Machine-learning estimates, not calculations

Cu₂ZnGeSe₄(101) with an AgBr(110) overlayer / ML-estimated r2SCAN+rVV10 / work of separation: 0.64 J/m²
K₂SnCl₆(110) with a Hf₅Ge₃(10-10) overlayer / ML-estimated r2SCAN+rVV10 (remark: this method failed a lab check: work of separation) / work of separation: 2.02 J/m²
Fm-3m NdS(100) on F-43m CdS(110) / ML-estimated r2SCAN+rVV10 (remark: this method failed a lab check: work of separation) / work of separation: 1.01 J/m²
I41/amd Sn(110) on P63/mmc Co(0001) / ML-estimated r2SCAN+rVV10 / work of separation: 2.63 J/m²
Au(111) on Ti-ended Ti2GaC(0001) (211 MAX structure) / ML-estimated r2SCAN+rVV10 (remark: this method has passed no lab check, and failed one on pairs that react) / work of separation: 4.23 J/m²
Rh(001) in contact with MoO₂(010) (tugarinovite type) / ML-estimated r2SCAN+rVV10 (remark: this method has passed no lab check, and failed one on pairs that react) / work of separation: 2.32 J/m²
Na₃P(0001) with a ZnTe(110) overlayer / ML-estimated r2SCAN+rVV10 / work of separation: 0.31 J/m²
ZrH₂(101) with a NbSe₂(0001) overlayer / ML-estimated r2SCAN+rVV10 / work of separation: 1.44 J/m²
Pt₂Ge₃(100) with a Mo₃B₂(100) overlayer / ML-estimated r2SCAN+rVV10 / work of separation: 3.88 J/m²
NiF₂(101) with a Sr₃P₂O₈(0001) overlayer / ML-estimated r2SCAN+rVV10 / work of separation: 0.64 J/m²
TiSe(10-10) with a Mo₂C(010) overlayer / ML-estimated r2SCAN+rVV10 / work of separation: 2.47 J/m²
P63/mmc Cd(10-10) on Pnma YFeO3(110) / ML-estimated r2SCAN+rVV10 (remark: this method failed a lab check: work of separation) / work of separation: 1.03 J/m²